Surrogate-model predictions

Task: estimate the ML-estimated HSE06 hybrid DFT result for the (S<sub>O</sub>–Na<sub>Hf</sub>) defect complex in ferroelectric orthorhombic HfO<sub>2</sub>.
Answer: complex binding energy for Fermi level at the host's own trapped hole's level (energy cost of separating the pair) 3.31 eV

Task: estimate the ML-HSE06 hybrid DFT result for F on C's site next to F on C's site in 4H-SiC (P63mc).
Answer: complex binding energy for Fermi level at the conduction band minimum (energy cost of separating the pair) 2.15 eV